Rough figures, taken from calculations and perturbed at random.

The valence band offset ΔEv (positive if lower in InAs0.5Sb0.5) for the InxGa1−xSb (x = 0.625)–InAs1−xSbx (x = 0.5) heterointerface, pseudomorphic on In0.3125Ga0.6875Sb(001), according to approximate HSE06 with spin–orbit coupling, is about 0.47 eV.
Turning to GaSb/Hg0.0625Cd0.9375Se on GaSb(110), the approximate HSE06 with spin–orbit coupling valence band offset ΔEv (positive if lower in Hg0.0625Cd0.9375Se) amounts to 1.38 eV.
The value we adopt for the approximate HSE06 with spin–orbit coupling valence band offset ΔEv (positive if lower in Si0.71875Ge0.25Sn0.03125) of the Ge1−xSnx (x = 0.03125)–Si0.71875Ge0.25Sn0.03125 heterointerface, pseudomorphic on Ge(001) is 0.3 eV.
With the approximate HSE06 with spin–orbit coupling functional, the valence band offset ΔEv (positive if lower in Al0.5625Ga0.4375P) for AlP/Al0.5625Ga0.4375P on Al0.5625Ga0.4375P(001) works out to about -0.2 eV.
[approximate HSE06 with spin–orbit coupling] The valence band offset ΔEv (positive if lower in ZnTe) for the ZnSe1−xTex (x = 0.875)–ZnTe heterointerface, pseudomorphic on ZnTe(110) is -0.13 eV.
